NbF3 (space group C2/c, no. 15)
functional: ML-r²SCAN+U
stiffness matrix element C44: 29.2 GPa